ML-r2SCAN predicts that an amorphous SiO2/HfO2 stack with an oxide layer whose cations are 50% gadolinium and 50% holmium (remark: a learned potential made the glass; this method failed a lab check; the HfO2 is largely crystalline) has a threshold shift of -0.389 V.
ML-HSE06 gives a (001)-oriented Si(AsO4)F surface (space group C2/m) (from the bulk band edges) an ionization potential of 11.42 eV.
ML-r2SCAN+rVV10, without spin-orbit coupling, over all directions gives Bi2HfO4S (space group P21/c) a mean electron mass of 0.32 electron masses.
ML-r2SCAN+rVV10 predicts that glassy 69.5La2O3·30.5TiO2 (remark: a learned potential made the glass) has a formation energy of -3.67 eV/atom.